Machine-learning estimates, not calculations

| Formula | Theory | Remark | Work of separation [J/m2] |
|---|---|---|---|
| hexagonal PtSn (10-10)/tetragonal BiOF (001) | ML-r2SCAN+rVV10 | this method failed a lab check: work of separation | 0.36 |
| P4/nmm LaOCl(001) on P63/mmc MgMoN2(10-12) | ML-r2SCAN+rVV10 | - | 0.81 |
| Fm-3m LiCl(100) on I41/a HfGeO4(001) | ML-r2SCAN+rVV10 | - | 0.86 |
| delafossite PtCoO2 (0001)/L10 MnPt (001) | ML-r2SCAN+rVV10 | - | 5.78 |
| P4/mbm V3B2(201) on Fm-3m Rh(100) | ML-r2SCAN+rVV10 | - | 5.88 |
| Fm-3m Ag(110) on P4/nmm InBi(102) | ML-r2SCAN+rVV10 | - | 1.3 |
| orthorhombic GeS (001)/orthorhombic GdAlO3 (001) | ML-r2SCAN+rVV10 | - | 0.52 |
| trigonal Co2AlSi2 (01-11)/cubic SrPd2 (111) | ML-r2SCAN+rVV10 | - | 2.13 |
| TiO2 (100) (rutile type) covered by Ni (001) | ML-r2SCAN+rVV10 | this method failed a lab check: a work of adhesion's change between two substrates | 1.46 |
| TiAl(101) on VSi-ended V3Si(001) (A15 structure) | ML-r2SCAN+rVV10 | this method has passed no lab check, and failed one on pairs that react | 4.18 |
| P63/mmc Zn(0001) on P63/mmc PtSn(10-11) | ML-r2SCAN+rVV10 | - | 2.21 |
| cubic YSe (100)/tetragonal Mo3B2 (110) | ML-r2SCAN+rVV10 | - | 2.52 |
| Re(0001) on Ta3N5(011) (pseudobrookite structure) | ML-r2SCAN+rVV10 | this method failed its lab check | 2.07 |
| Al-terminated aluminium diboride-type AlB2 (0001) covered by Ag (001) | ML-r2SCAN+rVV10 | this method has passed no lab check, and failed one on pairs that react | 2.19 |
| I-42d ZnSnAs2(100) on P4/nmm PrOCl(001) | ML-r2SCAN+rVV10 | - | 0.46 |
| orthorhombic Ta3S2 (010)/L12 VRh3 (100) | ML-r2SCAN+rVV10 | - | 2.02 |
| Pm-3m Pd3Sn(111) on Fm-3m ThP(100) | ML-r2SCAN+rVV10 | - | 2.25 |
| monoclinic LaNbO4 (010)/hexagonal MoSe2 (0001) | ML-r2SCAN+rVV10 | - | 0.33 |
| cubic CoAl (110)/orthorhombic Bi2GeO5 (100) | ML-r2SCAN+rVV10 | this method failed a lab check: work of separation | 1.98 |
| β-Mo2N (101)/bcc Mo (110) | ML-r2SCAN+rVV10 | - | 5.22 |
| TaN-terminated ε-Fe2N-type Ta2N (10−11) covered by NiAl (110) | ML-r2SCAN+rVV10 | this method has passed no lab check, and failed one on pairs that react | 2.63 |
| rhombohedral RbNdS2 (0001)/rhombohedral Ca2PI (0001) | ML-r2SCAN+rVV10 | - | 0.25 |
| fcc Cu (110)/half-Heusler LiAlSi (110) | ML-r2SCAN+rVV10 | this method failed a lab check: work of separation | 2.69 |
| Si-terminated A15-type V3Si (111) covered by Pt (001) | ML-r2SCAN+rVV10 | this method has passed no lab check, and failed one on pairs that react | 5.34 |